Neural-network predictions for real and hypothetical materials:

When β-Al0.75Ga1.25O3/β-AlIn0.5Ga0.5O3 grown on β-Al0.75In0.5Ga0.75O3(−201) is calculated with an ML model of a dielectric-dependent hybrid + spin-orbit coupling (remark: this method failed a lab check), the valence band offset (β-Al0.75Ga1.25O3 relative to β-AlIn0.5Ga0.5O3) is -0.19 eV.
We ran an ML model of a dielectric-dependent hybrid + spin-orbit coupling on La0.5Bi0.5Ga0.5Y0.5O3/SrHfO3 grown on GdScO3(001) (remark: this method failed a lab check) and found that its valence band offset (La0.5Bi0.5Ga0.5Y0.5O3 relative to SrHfO3) is 1.15 eV.
When Ba0.5Sr0.5Hf0.5Sn0.5O3/YLuO3 grown on NaTa0.25Nb0.75O3(001) is calculated with an ML model of a dielectric-dependent hybrid + spin-orbit coupling (remark: this method failed a lab check), the valence band offset (Ba0.5Sr0.5Hf0.5Sn0.5O3 relative to YLuO3) is -1.09 eV.
We ran an ML model of a dielectric-dependent hybrid + spin-orbit coupling on YInO3/LaScO3 grown on KTa0.5Sb0.5O3(001) (remark: this method failed a lab check) and found that its valence band offset (YInO3 relative to LaScO3) is 0.11 eV.
We ran an ML model of a dielectric-dependent hybrid + spin-orbit coupling on NaTaO3/NaSbO3 on AgTaO3(001) (remark: this method failed a lab check) and found that its valence band offset (NaTaO3 relative to NaSbO3) is 0.40 eV.
When KTa0.25Sb0.75O3/LaAl0.5Lu0.5O3 grown on SrTiO3(001) is calculated with an ML model of a dielectric-dependent hybrid + spin-orbit coupling (remark: this method failed a lab check), the valence band offset (KTa0.25Sb0.75O3 relative to LaAl0.5Lu0.5O3) is -1.07 eV.
We ran an ML model of a dielectric-dependent hybrid + spin-orbit coupling on β-Al1.25Ga0.75O3/β-Al1.5In0.25Ga0.25O3 grown on β-Al0.75In0.25GaO3(010) (remark: this method failed a lab check) and found that its valence band offset (β-Al1.25Ga0.75O3 relative to β-Al1.5In0.25Ga0.25O3) is 0.14 eV.
When Ba0.5Sr0.5ZrO3/LaLuO3 grown on BaZr0.75Ti0.25O3(001) is calculated with an ML model of a dielectric-dependent hybrid + spin-orbit coupling (remark: this method failed a lab check), the valence band offset (Ba0.5Sr0.5ZrO3 relative to LaLuO3) is -0.74 eV.